Learned estimates of DFT results for possibly hypothetical materials.

an ML model of a dielectric-dependent hybrid+SOC run on junction between β-(Al₀.₃₇₅Ga₀.₆₂₅)₂O₃ and β-(Al₀.₇₅Ga₀.₂₅)₂O₃ on a (2̄01) β-Al₀.₅Ga₁.₅O₃ substrate (remark: this method failed a lab check) finished: conduction-band edge of β-Al₁.₅Ga₀.₅O₃ above that of β-Al₀.₇₅Ga₁.₂₅O₃ = 0.64 eV
ML-r²SCAN+rVV10 run on rhombohedral Sc₃DyLi₄Te₈ (R3̄m) (remark: 4f levels left out) finished: predicted energy band gap = 0.87 eV
an ML model of the study of adsorption in HSE06 (starting from r²SCAN+rVV10's structures) run on triclinic Ni₃Mo₃Si₂ (010) (P1) finished: DFT-HSE06 adsorption energy of atomic sulfur = -2.58 eV
ML-r²SCAN+rVV10 run on rhombohedral Sn₃InCuS₈ (R3m) finished: modulus of rigidity (G) = 28.0 GPa
ML-RPBE run on orthorhombic Ag₃Sb (102) (Pbca) finished: DFT (RPBE) adsorption energy for N* = 2.17 eV
ML-HSE06 run on BiCaF5 (C2/c) finished: electronic dielectric constant = 2.42
ML-r2SCAN run on V in an hcp Co matrix (T = 650 K) finished: free energy of solute segregation to grain boundaries = -0.16 eV
ML-r2SCAN run on orthorhombic Pt₂BaAs₂ (Ibam) finished: plasma frequency = 3.43 eV
an ML model of a dielectric-dependent hybrid+SOC run on junction between KTaO₃ and SrZr₀.₅Ti₀.₅O₃ on a (001) SrZr₀.₂₅Sn₀.₇₅O₃ substrate (remark: this method failed a lab check) finished: valence-band edge of KTaO₃ above that of SrZr₀.₅Ti₀.₅O₃ = 0.14 eV
ML-r²SCAN with HSE06's shift run on amorphous Te₀.₄₅Ge₀.₃₇Sb₀.₁₄As₀.₀₄ (remark: a learned potential made the glass; this method failed a lab check) finished: predicted Tauc bandgap E_g = 0.39 eV
ML-r²SCAN+rVV10 run on TiSi₂(010) (Cmcm)/cubic PbS(110) junction (remark: this method failed a lab check) finished: separation work = 1.57 J m-2
ML-HSE06 run on monoclinic Mg₄GeS₆ (Cc), Li incorporated on the Mg sublattice (Li(Mg)) (remark: further charges may be stable) finished: acceptor ionization energy (-/0) = 0.78 eV
ML-r2SCAN run on cubic TiBa₃N (100) (Pm3̄m) finished: specific surface energy = 0.32 J m-2
ML-r²SCAN+rVV10 run on amorphous Te₀.₅₂Al₀.₂₆La₀.₂₂Ox (remark: a learned potential made the glass) finished: E-modulus = 57 GPa
ML-r²SCAN+rVV10 with HSE06 band edges run on film of cubic CsAu(110) on cubic CrN(100) finished: valence-band edge of CsAu above that of CrN = 0.07 eV
ML-r²SCAN, quasi-harmonic to first order run on triclinic SnMgP₂O₇ (P1̄) finished: r²SCAN orientation-averaged coefficient of linear thermal expansion at 300 K = 11.2 ppm/K
ML-r2SCAN run on monoclinic V₄Tl₂Sr₂SiO₁₇ (P2₁/c) finished: modulus of rigidity (G) = 30.2 GPa
ML-r²SCAN+rVV10 run on amorphous N₀.₄P₀.₃₁Ga₀.₂₉ (2.604 g/cc) (remark: a learned potential made the glass) finished: E-modulus = 168 GPa
ML-r2SCAN run on orthorhombic Ga₂O₃ (gallium oxide) (Immm), (011) surface plane finished: specific surface energy = 0.99 J m-2
ML-r²SCAN+rVV10 run on rhombohedral As (arsenic) (R3̄m), isolated Zr solute atom finished: E_sol relative to the pure solute element = -0.55 eV
ML-r2SCAN run on Al₀.₉₂C₀.₀₈ glass (2.326 g/cc) (remark: a learned potential made the glass) finished: static dielectric constant = 16.5
ML-r²SCAN+rVV10 run on Mo₂N(101) with a Ni(001) overlayer (remark: this method failed a lab check) finished: ideal work of separation (W_sep) = 4.00 J m-2
ML-r2SCAN run on triclinic Sr₂CaMgSi₆Ag₂ (P1̄) finished: ΔH_f = -0.37 eV per atom
ML-RPBE run on rhombohedral La₂PTe (101̄4) (R3m) finished: RPBE-calculated adsorption energy E_ads for OH = -1.58 eV
ML-r2SCAN run on amorphous Si67Ca33 oxynitride with 44% N (remark: a learned potential made the glass) finished: static dielectric constant = 9.5
ML-r²SCAN+rVV10 run on amorphous In63Ni32W5 oxide (remark: a learned potential made the glass) finished: formation energy = -1.76 eV per atom
ML-r2SCAN run on Ti15Zn10Po24S16 (P-1) finished: bulk modulus = 29.4 GPa
an ML model of a dielectric-dependent hybrid+SOC run on AgTa0.25Nb0.75O3/BaGeO3 on KNbO3(001) (remark: this method failed a lab check) finished: valence-band edge of AgTa₀.₂₅Nb₀.₇₅O₃ above that of BaGeO₃ = 0.47 eV
ML-r²SCAN+rVV10 run on tetragonal MgLi₂GeSe₄ (I4̄2m) finished: effective mass of electrons = 0.49 mₑ
ML-r²SCAN+rVV10 run on amorphous As37S13Se50 (remark: a learned potential made the glass) finished: formation energy = -0.03 eV per atom
ML-HSE06 run on tetragonal LaInAg₂Te₄ (I4̄), Ag-on-In antisite defect (Ag(In)) (remark: further charges may be stable) finished: acceptor ionization energy (-/0) = 0.12 eV
ML-r2SCAN run on hexagonal Ga₅Mo (112̄1) (P6₃22) finished: specific surface energy = 1.19 J m-2